Learned estimates of DFT results for possibly hypothetical materials (not calculations).

When Sn2RhNiAl4 (Amm2) is calculated with ML-r²SCAN, the bulk over shear modulus is 2.01.